HfZrNO (I4/mmm) was studied in ML-r²SCAN, where its plasmonic quality −ε1/ε2 at 633 nm equals 1.22.

Mg₃Cu₄Si (R-3m) was studied in ML-r²SCAN, where its plasmonic quality −ε1/ε2 at 633 nm equals 0.12.

Within ML-r²SCAN, Ti₂Ru₉Zn (P4/mmm) is found to have a plasmonic quality −ε1/ε2 at 633 nm of 0.31.

Within ML-r²SCAN, Sc₅Ir₃ (Fmmm) is found to have a plasmonic quality −ε1/ε2 at 633 nm of 0.10.

Within ML-r²SCAN, Sr₂LaAu (P4mm) is found to have a plasmonic quality −ε1/ε2 at 633 nm of 0.72.

Within ML-r²SCAN, ScZn13Ag3RhAu7 (C2/m) is found to have a plasmonic quality −ε1/ε2 at 633 nm of 0.74.

Within ML-r²SCAN, Sr₈Zr₉Sc₁₅Rh₂ (F-43m) is found to have a plasmonic quality −ε1/ε2 at 633 nm of 0.15.

Rh₈Pt₂Al (C2/m) was studied in ML-r²SCAN, where its plasmonic quality −ε1/ε2 at 633 nm equals 1.00.

Within ML-r²SCAN, Zn₃In₂Ga₁₀Si₃ (Immm) is found to have a plasmonic quality −ε1/ε2 at 633 nm of 1.04.

Within ML-r²SCAN, La₂Rh₄SnP₃ (P-4m2) is found to have a plasmonic quality −ε1/ε2 at 633 nm of 0.03.

Pt₃Cu₃Si₂ (P4/mmm) was studied in ML-r²SCAN, where its plasmonic quality −ε1/ε2 at 633 nm equals 0.24.

Within ML-r2SCAN+rVV10, Ba₂Bi₄Sb (I4/mmm) is found to have a plasmonic quality −ε1/ε2 at 633 nm of 1.73.